A neutral Ti vacancy in TiTeP [Pnma] (Ti-rich) was studied in ML-DFT-r2SCAN, where its defect formation enthalpy ΔHf equals 3.64 eV.